Calculated results with some random noise added

{"compound": "zinc-blende CdTe", "system": "first-neighbour pair formed by Cl substituting for Te and one As atom in place of a host Te atom", "method": "approximate HSE06", "E_B (neutral) [eV]": 1.58}
{"compound": "4H-SiC", "system": "Ga on Si's site next to Mg on Si's site", "method": "approximate HSE06", "remark": "at or just beyond a band edge in HSE06", "transition level above valence band (+1/0) [eV]": -0.04}
{"compound": "α-quartz GeO2", "space_group": "P3121", "system": "S on O's site", "method": "approximate HSE06", "E(+1/0) − E_VBM [eV]": 1.08}
{"compound": "α-Al2O3", "system": "F_O-H_i complex", "method": "approximate HSE06", "complex binding energy for total charge +2 [eV]": -0.17}
{"compound": "bixbyite Sc2O3", "system": "first-neighbour pair formed by the O monovacancy and one H atom in an interstitial position", "method": "approximate HSE06", "remark": "the atom fills the vacancy", "binding energy in the neutral charge state [eV]": 3.67}
{"compound": "wurtzite AlN", "system": "H_i-N_i complex", "method": "approximate HSE06", "binding energy (Fermi level at the valence band's top) [eV]": -1.03}
{"compound": "monoclinic HfO2", "system": "Ca on the Hf sublattice directly beside the Sn-on-Hf substitution", "method": "approximate HSE06", "binding energy of the pair in charge state -2 [eV]": 0.71}
{"compound": "bulk hexagonal BN", "system": "first-neighbour pair formed by one Al atom in place of a host B atom and N at a site normally held by B", "method": "approximate HSE06", "binding energy at E_F = mid-gap [eV]": -0.03}
{"compound": "zinc-blende GaAs", "system": "tin in place of one gallium atom beside selenium replacing an arsenic atom", "method": "approximate HSE06", "neutral complex dissociation energy [eV]": 0.39}
{"compound": "zinc-blende GaP", "space_group": "F-43m", "system": "O on P's site next to a vacancy of Ga", "method": "approximate HSE06", "-1/-2 ionization level above the VBM [eV]": 0.38}
{"compound": "hcp Co", "system": "Mo_Co bound to a nearest-neighbour Co vacancy", "method": "approximate r2SCAN", "energy barrier for diffusion (excluding formation) (in all three dimensions) [eV]": 0.71}
{"compound": "2H-MoS2", "space_group": "P63/mmc", "system": "nearest-neighbour configuration of Ta substituting for Mo and a vacancy left by a missing S atom", "method": "approximate HSE06", "binding energy (positive if they attract) (Ta_Mo(-1) + v_S(-1) → Ta_Mo–v_S(-2)) [eV]": -0.2}